# Surrogate-model predictions for materials that may not exist (not simulated directly)

Y₆RhAg₅ in Cmmm / ML-r²SCAN / Drude plasma frequency: 4.26 eV
Cr₅SnSe₄ in I4/m / ML-r²SCAN / Drude plasma frequency: 2.64 eV
Mn2Co10Si5Ir3 in P2/m / ML-r²SCAN / Drude plasma frequency: 3.25 eV
Mn₆Ga₆Fe₃Si₂Ni₃As₄ in P4₂/nnm / ML-r²SCAN / Drude plasma frequency: 2.53 eV
La₂Au₃Si in Fmmm / ML-r²SCAN / Drude plasma frequency: 2.93 eV
Ti₂CrCu in P2₁/m / ML-r²SCAN / r2SCAN plasma frequency: 2.67 eV
Mn₂VCr₂FeGe₂ in F4̄3m / ML-r²SCAN / Drude plasma frequency: 2.87 eV
MgCuSn in P6₃mc / ML-r²SCAN / Drude plasma frequency: 6.24 eV
Zr₃Al₂SiN in Fd3̄m / ML-r²SCAN / r2SCAN plasma frequency: 2.18 eV
Ba14P6IO2 in Pnnm / ML-r²SCAN+rVV10 / Drude plasma frequency: 0.93 eV
Cs₈Ga₁₁ in R3̄c / ML-r²SCAN / Drude plasma frequency: 1.20 eV
Mg₃Nb₂C₄ in C2/m / ML-r²SCAN / Drude plasma frequency: 2.72 eV
Rb₂Pu₂F₇ in Cmmm / ML-r²SCAN / Drude plasma frequency: 0.49 eV
Na₃GaNp₃S₈ in R3̄m / ML-r²SCAN / Drude plasma frequency: 0.97 eV
RhAu6Zn2 in C2/m / ML-r²SCAN / Drude plasma frequency: 5.67 eV
Pt6AgZn in P4/mmm / ML-r²SCAN / Drude plasma frequency: 6.14 eV